Machine-learning estimates, not calculations

NaYS2(0001)/PbI2(0001) interface; ML-r2SCAN+rVV10; work of separation: 0.26 J/m²
Pnma Nb2C(100) on P21/m TiS3(10-1); ML-r2SCAN+rVV10 (remark: this method failed a lab check: work of separation); work of separation: 3.05 J/m²
LaS(100)/KTbS2(0001) interface; ML-r2SCAN+rVV10 (remark: this method failed a lab check: work of separation); work of separation: 0.24 J/m²
R-3m Ba3As2O8(0001) on P-3m1 MgBr2(0001); ML-r2SCAN+rVV10; work of separation: 0.22 J/m²
Ti2InN(0001)/Pt6Si5(001) interface; ML-r2SCAN+rVV10; work of separation: 4.78 J/m²
ZnGeP2(110)/SiC2N4(110) interface; ML-r2SCAN+rVV10; work of separation: 0.38 J/m²
Cu15Si4(110)/body-centered cubic W(110) interface; ML-r2SCAN+rVV10; work of separation: 4.22 J/m²
MnAl(001)/CsICl2(11-20) interface; ML-r2SCAN+rVV10 (remark: this method failed a lab check: work of separation); work of separation: 1.27 J/m²
CsICl2(01-12)/Rb2PtS2(011) interface; ML-r2SCAN+rVV10; work of separation: 0.33 J/m²
NdTe(100)/RbN3(001) interface; ML-r2SCAN+rVV10 (remark: this method failed a lab check: work of separation); work of separation: 0.65 J/m²
Ga(010)/rock salt-type HfC(001); ML-r2SCAN+rVV10 (remark: this method has passed no lab check, and failed one on pairs that react); work of separation: 2 J/m²
Al(111)/fluorite-type CoSi2(111); ML-r2SCAN+rVV10 (remark: this method has passed no lab check, and failed one on pairs that react); work of separation: 2.34 J/m²
I4/mmm SrO2(001) on F-43m ZnS(100); ML-r2SCAN+rVV10; work of separation: 0.48 J/m²
P213 RhSi(100) on P-6m2 WC(10-10); ML-r2SCAN+rVV10; work of separation: 3.34 J/m²
ThTe(110)/ZrSi2(021) interface; ML-r2SCAN+rVV10; work of separation: 2.04 J/m²
Fd-3m PrMg2(110) on Fd-3m Pd13Te3(100); ML-r2SCAN+rVV10; work of separation: 3.47 J/m²